Predictions of a model fitted to DFT for real and hypothetical materials (not first-principles results).

[ML-r2SCAN+rVV10] rhombohedral MgAl₂Se₄ (0001) on top of monoclinic TaON (111̄) (remark: this method failed a lab check): interfacial work of separation = 0.30 J m⁻²
[ML-r2SCAN+rVV10] hexagonal YGa₂ (101̄1) on top of trigonal B₂O₃ (011̄1) (remark: this method failed a lab check): interfacial work of separation = 0.49 J m⁻²
[ML-r2SCAN+rVV10] SnSe (010) (Cmcm) on top of orthorhombic Cu₂MgSiS₄ (010) (remark: this method failed a lab check): interfacial work of separation = 0.38 J m⁻²
[ML-r2SCAN+rVV10] tetragonal Ag₄SiO₄ (111) on top of cubic KZnF₃ (100), fit 2 (remark: this method failed a lab check): interfacial work of separation = 0.95 J m⁻²
[ML-r2SCAN+rVV10] cubic GaAs (110) on top of cubic ScPtSb (110) (remark: this method failed a lab check): interfacial work of separation = 1.22 J m⁻²
[ML-r2SCAN+rVV10] orthorhombic Ag₃Sn (001) on top of orthorhombic TaVO₅ (100) (remark: this method failed a lab check): interfacial work of separation = 0.49 J m⁻²
[ML-r2SCAN+rVV10] cubic AlAs (110) on top of cubic Cr (111) (remark: this method failed a lab check): interfacial work of separation = 2.50 J m⁻²
[ML-r2SCAN+rVV10] monoclinic MoO₂ (010) on top of tetragonal TiAl (110), fit 3 (remark: this method failed a lab check): interfacial work of separation = 2.90 J m⁻²
[ML-r2SCAN+rVV10] orthorhombic LaRh (010) on top of cubic Cu (110), fit 4 (remark: this method failed a lab check): interfacial work of separation = 2.36 J m⁻²
[ML-r2SCAN+rVV10] cubic NaBr (100) on top of cubic GaAs (111)A, fit 2 (remark: this method failed a lab check): interfacial work of separation = 0.39 J m⁻²
[ML-r2SCAN+rVV10] tetragonal TaP (001) on top of cubic BaSe (100) (remark: this method failed a lab check): interfacial work of separation = 1.35 J m⁻²
[ML-r2SCAN+rVV10] rhombohedral Sr₂NBr (101̄4) on top of monoclinic BiO₂ (100), fit 3 (remark: this method failed a lab check): interfacial work of separation = 1.27 J m⁻²